Estimated by a model fitted to DFT

Q: What does surrogate HSE06 hybrid DFT give for Li on Hf's site next to interstitial Cu in monoclinic HfO2 in P21/c?
A: The binding energy of the complex ((Li_Hf-Cuᵢ)⁰ formed from Li_Hf²⁻ + Cuᵢ²⁺, positive if bound) is 2.95 eV.